# Values estimated by a neural network for known or invented materials

Rb$_2$LiVS$_4$ (P2/m) was studied in ML-r²SCAN+rVV10, where its E(next same-spin CB) − E(lowest CB) equals 0.03 eV.
Within ML-r²SCAN+U and HSE06, Co$_3$MnSe$_4$ (P-43m) is found to have a refractive index n of 2.66.
The (112) face of ZrCuSiN (P4/nmm) was studied in ML-r2SCAN meta-GGA, where its directionally averaged tensile surface stress equals 1.74 N/m.
Within ML-r2SCAN meta-GGA, ZnPd$_8$ (I4/mmm) is found to have a DOS at the Fermi level of 1.27 per eV per atom.